Estimates, from a fitted model

Columns: ML-estimated refractive index; ML-estimated highest phonon frequency [cm-1]
Li2Na3Cs2Br4Cl3 = 1.6 290
Sr2CCl2O3 = 1.7 1700
Al2K9F15 = 1.4 530
Zn2Te4Ge = 3.2 230
Co1.6Ba0.4GeO4 (space group Fd-3m) = 2.0 800
Dy3Al13O24 = 1.7 910
Be4KSbO7 = 1.7 1000
PbZn0.0141Co0.2688Nb0.567Ti0.15O3 (space group P4mm, tetragonal) = 2.5 830
KC2N2Br = 1.5 2200
Ca2NiAs2H4O10 = 1.7 2000
N2H12CuI4O2 = 1.9 3000
H8TeBr6N2 = 2.0 2300
Pr2S2O7 = 1.8 1000
Cd3Al2Ge3O12 garnet = 1.9 880
Fe3HoSr4S10 = 2.6 390
TlSrBr3 = 1.9 150